Sc3CrCu3Pd2 [P-1] by ML-DFT (r2SCAN) -> D$_{calc}$ 6.9 g/cm³
HgGa$_{2}$S$_{4}$ [Fd$\bar{3}$m] by ML-DFT (r2SCAN) -> high-frequency polarizability α$_{∞}$ 23 Å³ per formula unit
InGaAs (43.75% In)/HgMgS (56.25% Hg) heterojunction on a (110) ZnSe$_{0.8125}$Te$_{0.1875}$ substrate by ML-HSE06 + spin-orbit coupling -> predicted E$_{g}$(Hg$_{0.5625}$Mg$_{0.4375}$S) 1.8 eV
Pd6SiNi5 [Immm] by ML-DFT (r2SCAN) -> lightness (L*) 84